Values estimated by a neural network for real and hypothetical materials.

When tetragonal Ru2IrLaB (#139) is calculated with ML-r2SCAN, the intraband plasma frequency is 4.35 eV.

When CaFeIrC2 (Cm) is calculated with ML-r2SCAN, the intraband plasma frequency is 2.23 eV.

When monoclinic RuPt6Ni5 (#12) is calculated with ML-r2SCAN, the intraband plasma frequency is 4.79 eV.

When MgRuP (Pmm2) is calculated with ML-r2SCAN, the intraband plasma frequency is 3.35 eV.

We ran ML-r2SCAN on Sr3RhGa3Sn2 (P-62m) and found that its intraband plasma frequency is 3.52 eV.

When monoclinic Sr4Cu3Ge4Pd (#14) is calculated with ML-r2SCAN, the intraband plasma frequency is 2.89 eV.

When rhombohedral Rh6Ga2Nb6Hf (#166) is calculated with ML-r2SCAN, the intraband plasma frequency is 3.24 eV.

When HfNbRh6Au4 (Pm) is calculated with ML-r2SCAN, the intraband plasma frequency is 3.29 eV.

When LuAuGe (P63mc) is calculated with ML-r2SCAN, the intraband plasma frequency is 1.31 eV.

When Ti5Nb2Mo4 (P-1) is calculated with ML-r2SCAN, the intraband plasma frequency is 3.76 eV.

When tetragonal ordered Mg0.5Hg0.125Cd0.375 (#139) is calculated with ML-r2SCAN, the intraband plasma frequency is 7.87 eV.

When Pb5O4 (P4/n) is calculated with ML-r²SCAN+rVV10, the intraband plasma frequency is 2.06 eV.

When SbMn7O12 (Cm) is calculated with ML-r²SCAN+U, the intraband plasma frequency is 1.37 eV.

We ran ML-r2SCAN on Ni4ZnGa3 (R3) and found that its intraband plasma frequency is 4.46 eV.

When tetragonal Sn3TlCu4Ca2 (#115) is calculated with ML-r2SCAN, the intraband plasma frequency is 5.42 eV.

We ran ML-r2SCAN on monoclinic HgPdSc2 (#11) and found that its intraband plasma frequency is 3.37 eV.

We ran ML-r2SCAN on Hf4Ta6NbAu2C8 (Pmmn) and found that its intraband plasma frequency is 3.33 eV.

When monoclinic Ag7Se3S (#8) is calculated with ML-r2SCAN, the intraband plasma frequency is 2.11 eV.

When rhombohedral PtSr3NaO6 (#167) is calculated with ML-r2SCAN, the intraband plasma frequency is 1.03 eV.

When trigonal PtMn2Sb6 (#162) is calculated with ML-r2SCAN, the intraband plasma frequency is 2.64 eV.

We ran ML-r²SCAN, from the Fermi surface on tetragonal Zn4Ni30Ge11Rh3 (#127) and found that its average plasma frequency is 2.43 eV.

When monoclinic RhYCa2O6 (#14) is calculated with ML-r2SCAN, the intraband plasma frequency is 1.06 eV.

We ran ML-r²SCAN+U on rhombohedral NiHg2PoO6 (#148) and found that its intraband plasma frequency is 0.69 eV.

When Ni8AlP2 (C2/m) is calculated with ML-r2SCAN, the intraband plasma frequency is 3.68 eV.